Surrogate-model predictions

formula & symmetry & system & theory & remark & result \\
\hline
sinoite (Si2N2O) & - & first-neighbour pair formed by the In-on-Si substitution and Ti substituting for Si & ML-predicted HSE06 & - & binding energy of the -1 complex 0.11 eV \\
YOF & R-3m & Zr migration by the vacancy mechanism, rhombohedral, on Y's site, paired with a vacancy of Y, charge -2 & ML-predicted r2SCAN & - & migration enthalpy 3.3 eV \\
hafnon (HfSiO4) & - & complex of As in place of one Hf atom and W replacing a Si atom & estimated HSE06 & shallow levels aren't counted & +1/0 ionization level above the VBM 3.89 eV \\
α-GaN & - & Hf occupying one Ga site as a nearest neighbour of one Ba atom in place of a host Ga atom & ML-HSE06 & - & pair binding energy at total charge +1 0.28 eV \\
ZrO2 & - & interstitial Ti in charge state +1, tetragonal & ML-r2SCAN & - & hopping barrier for long-range diffusion 2.12 eV \\
SiC & - & Si-site Mg with an adjacent Si vacancy, q = +2, 3C & ML-r2SCAN & - & migration barrier 5.03 eV \\
bulk hexagonal BN & - & Lu occupying one B site and an extra Mn atom between lattice sites on neighbouring sites & surrogate HSE06 & shallow levels aren't counted & 0/-1 level, VBM-referenced 5.01 eV \\
monoclinic HfO2 & - & Fe at an interstitial site and Mn substituting for Hf on neighbouring sites & ML-predicted HSE06 & - & binding energy (positive if they attract) (Mn_Hf(-2) + Fe_i(0) → Mn_Hf–Fe_i(-2)) 0.7 eV \\
zinc-blende InP & F-43m & Te atom occupying a P site next to interstitial K & ML-predicted HSE06 & - & E_B (neutral) -0.33 eV \\
β-Ga2O3 & - & nearest-neighbor pair of a F atom at an interstitial site and a Co interstitial & estimated HSE06 & - & binding energy in the neutral charge state 3.49 eV \\
rutile GeO2 & - & Ti on the Ge sublattice directly beside the Zn_Ge substitutional defect & estimated HSE06 & - & binding energy of the 0 complex 0.26 eV \\
bixbyite In2O3 & - & H_i defect immediately neighbouring substitutional Be on the In site & ML-estimated HSE06 & - & pair binding energy for a Fermi level at the conduction band's bottom 1.11 eV \\
hexagonal La2O3 & P-3m1 & single As atom replacing La in the first coordination shell of F occupying one O site & ML-HSE06 & - & binding energy (attraction positive) for As_La(-4) + F_O(+1) → As_La–F_O(-3) 1.02 eV \\
BeO & P63mc & Ta_int(+1), wurtzite & ML-estimated r2SCAN & - & activation energy for migration 1.92 eV \\
bulk 2H-WS2 & - & interstitial Be [+2] & surrogate r2SCAN & - & long-range migration barrier 0.66 eV \\
wurtzite ZnO & - & Hf on Zn's site next to interstitial Cu & ML-predicted HSE06 & - & neutral-state association energy -0.48 eV \\